At the ML-r2SCAN+rVV10 level, orthorhombic C9H11BrCuN6 in Pmn2_1 shows a 66 component of the elastic stiffness tensor in Voigt notation of 5.9 GPa. According to ML-r2SCAN+rVV10, triclinic P8H10BRbO10 in P-1 has a 66 component of the elastic stiffness tensor in Voigt notation of 7.3 GPa.